# Neural-network predictions for possibly hypothetical materials (not calculations)

compound  space group  method  average acoustic velocity [km/s]
TaMo10  C2/m  ML-r²SCAN  3.75
Al4Dy12In3Mg13Y2  Pmmn, no. 59  ML-r²SCAN  2.68
AgGa3Y2  Imm2, no. 44  ML-r²SCAN  3.06
La2Sb3Y  P-3m1, no. 164  ML-r2SCAN+rVV10  2.67
Zr15B2Mo7Pd  Im-3  ML-r²SCAN  2.74
Ag6ClFO8Te2  Fm-3m, no. 225  ML-r²SCAN  1.56
B6Ba7O18Zr  R-3, no. 148  ML-r²SCAN  2.77
Al3Cu14La2Ti3Zr2  Pmn21, no. 31  ML-r²SCAN  2.96
As4CaRu4Sr  Cmmm, no. 65  ML-r²SCAN  2.83
Cu4NaO5  I4/m, no. 87  ML-r²SCAN  3.29
As7Mn7NNd8Pu  Pc, no. 7  ML-r²SCAN  2.86
ScSiBTe2Se2  P21/c  ML-r2SCAN+rVV10  2.11
AuPd4V  Cmmm, no. 65  ML-r²SCAN  2.50
Mn10Sn3Te3  P-62m, no. 189  ML-r²SCAN  2.21
CaScGaSeS3  Imma  ML-r2SCAN+rVV10  3.51
N2TaZr2  P-62m, no. 189  ML-r²SCAN  4.11
Fe2Pt2B  P4/mbm  ML-r²SCAN  2.35
CPd3Si  Cmcm, no. 63  ML-r²SCAN  2.61
V2Pd9In  P4/mmm  ML-r²SCAN  2.85
F8IrMn2  C2/m, no. 12  ML-r2SCAN+U  2.31
CrNi8  I4/mmm, no. 139  ML-r²SCAN  3.79
BaSiN2  I-42d  ML-r²SCAN  3.72
Cd4HfN8Ta3  R-3m, no. 166  ML-r²SCAN  3.33
Ta3Mo  I4/mmm  ML-r²SCAN  2.27
Mg5GeO6  P3  ML-r2SCAN+U  5.33
BaCu8Ni2  C2/m, no. 12  ML-r²SCAN  2.35
In2Si3TeTiZr  Cmcm, no. 63  ML-r2SCAN+rVV10  3.10
NbAl3Ga2C2  P3m1  ML-r²SCAN  4.26
Ru8Si7Ti  Pm-3m, no. 221  ML-r²SCAN  4.19
Al2MgO6Ti  P63, no. 173  ML-r²SCAN  5.86
Au2MgSbSc2  P4/mmm, no. 123  ML-r²SCAN  2.28
Cd2Cu2PSb  P-6m2, no. 187  ML-r²SCAN  1.95